Surrogate-model predictions for possibly hypothetical materials (not first-principles results):

With ML-DFT-r2SCAN, we obtain for tetragonal Ag₇Mg₂Pt₁₀Zr₂₉ in P4̄m2 an interband imaginary permittivity ε″ at 5 eV of 8.8. Calculations on triclinic LaO₆PdSnSr in P1 with ML-r2SCAN+U yield an incompressibility K of 150 GPa.